## TaCoRuIr in Pmmm, Co and Ru on each other's sites, charge: 0
ML-r2SCAN results
formation energy of a pair of neighbouring anti-site defects: -0.05 eV

## Hf-Nb-Bi compound HfNbBi₂ in No. 129, Hf/Nb site exchange, charge: 0
ML-r2SCAN results
formation energy of a pair of neighbouring anti-site defects: 0.41 eV

## Ca-Os-Bi compound Ca₂Os₂Bi₇ in No. 227, Ca/Os site exchange, charge: 0
ML-r2SCAN results
formation energy of a pair of neighbouring anti-site defects: 2.34 eV

## La-Sc-In compound La₄ScIn₅ in No. 123, In/La site exchange, charge: 0
ML-r2SCAN results
formation energy of a pair of neighbouring anti-site defects: 1.22 eV

## tantalum germanide (TaGe₂) in No. 180, Ge/Ta site exchange, charge: 0
ML-r2SCAN results
formation energy of a pair of neighbouring anti-site defects: 3.93 eV

## Ac-Ni compound AcNi₂ in No. 191, Ac/Ni site exchange, charge: 0
ML-r2SCAN results
formation energy of a pair of neighbouring anti-site defects: 4.71 eV

## lead dysprosium telluride (PbDy₄Te₃) in No. 65, Te/Pb site exchange, charge: 0
ML-r2SCAN results
formation energy of a pair of neighbouring anti-site defects: 0.11 eV

## Bi1 Ga1 Ge6 O16 in No. 59, Ga/Bi site exchange, charge: 0
ML-r2SCAN results
formation energy of a pair of neighbouring anti-site defects: 1.05 eV

## Al1 O6 Sb1 Zn2 in No. 12, Al/Sb site exchange, charge: 0
ML-r²SCAN+U results
formation energy of a pair of neighbouring anti-site defects: 0.94 eV

## calcium copper cadmium arsenide (Ca₃Cu₂Cd₂As₄) in No. 164, Cd/Cu site exchange, charge: 0
ML-r2SCAN results
formation energy of a pair of neighbouring anti-site defects: 0.83 eV

## Co-Ru compound Co₃Ru in No. 187, Co/Ru site exchange, charge: 0
ML-r2SCAN results
formation energy of a pair of neighbouring anti-site defects: -0.23 eV

## BiNb2O7 in P-1, Bi and Nb on each other's sites, charge: 0
ML-r2SCAN results
formation energy of a pair of neighbouring anti-site defects: 1.53 eV

## Zn-Al compound ZnAl in No. 123, Al/Zn site exchange, charge: 0
ML-r2SCAN results
formation energy of a pair of neighbouring anti-site defects: 0.18 eV

## ScHfNiRh in R-3m, Rh and Ni on each other's sites, charge: 0
ML-r2SCAN results
formation energy of a pair of neighbouring anti-site defects: -0.05 eV

## LuMoO4F in P21/c, Lu and Mo on each other's sites, charge: 0
ML-r2SCAN results
formation energy of a pair of neighbouring anti-site defects: 5.59 eV

## Dy5Si2BO13 in P21/m, B and Si on each other's sites, charge: 0
ML-r2SCAN results
formation energy of a pair of neighbouring anti-site defects: 1.08 eV

## Ir4P5 in P21/m, Ir and P on each other's sites, charge: 0
ML-r2SCAN results
formation energy of a pair of neighbouring anti-site defects: 3.14 eV

## potassium thallium zirconium fluoride (KTlZrF₆) in No. 163, Zr/K site exchange, charge: 0
ML-r2SCAN results
formation energy of a pair of neighbouring anti-site defects: 3.32 eV

## Ca16 O48 P1 Sn15 in No. 2, P/Ca site exchange, charge: 0
ML-r2SCAN results
formation energy of a pair of neighbouring anti-site defects: 3.65 eV

## LiPuBr6 in C2/m, Li and Br on each other's sites, charge: 0
ML-r²SCAN+rVV10 results
formation energy of a pair of neighbouring anti-site defects: 1.16 eV

## Li8 Sb2 Te1 in No. 71, Sb/Li site exchange, charge: 0
ML-r²SCAN+rVV10 results
formation energy of a pair of neighbouring anti-site defects: 3.07 eV

## Pd-Bi compound Pd₇Bi₈ in No. 164, Pd/Bi site exchange, charge: 0
ML-r2SCAN results
formation energy of a pair of neighbouring anti-site defects: 1.95 eV

## Zn-Ir compound ZnIr₃ in No. 221, Zn/Ir site exchange, charge: 0
ML-r2SCAN results
formation energy of a pair of neighbouring anti-site defects: 0.36 eV

## Ca-Sc-Rh-Pd compound CaScRhPd in No. 216, Ca/Sc site exchange, charge: 0
ML-r2SCAN results
formation energy of a pair of neighbouring anti-site defects: -0.01 eV

## zinc lanthanum tantalum oxide (Zn₂LaTa₃O₁₁) in No. 71, La/Zn site exchange, charge: 0
ML-r2SCAN results
formation energy of a pair of neighbouring anti-site defects: 1.89 eV

## V2Pd6Au in Fmmm, Pd and Au on each other's sites, charge: 0
ML-r2SCAN results
formation energy of a pair of neighbouring anti-site defects: 0.02 eV

## potassium lithium niobium oxide (KLi₄NbO₅) in No. 2, K/Li site exchange, charge: 0
ML-r2SCAN results
formation energy of a pair of neighbouring anti-site defects: 2.03 eV

## Ag7 Au7 Ca7 Fe1 Re1 in No. 202, Au/Ag site exchange, charge: 0
ML-r2SCAN results
formation energy of a pair of neighbouring anti-site defects: 0.00 eV

## Rh3CuZn2 in Cmmm, Cu and Zn on each other's sites, charge: 0
ML-r2SCAN results
formation energy of a pair of neighbouring anti-site defects: -0.05 eV

## Zr2Ca in I4/mmm, Ca and Zr on each other's sites, charge: 0
ML-r2SCAN results
formation energy of a pair of neighbouring anti-site defects: 0.86 eV

## layered perovskite LaNaTiO₄, Na/La site exchange, charge: 0
ML-r2SCAN results
formation energy of a pair of neighbouring anti-site defects: 1.12 eV

## Ca2SnC6O6N6 in R-3, C and N on each other's sites, charge: 0
ML-r2SCAN results
formation energy of a pair of neighbouring anti-site defects: 2.48 eV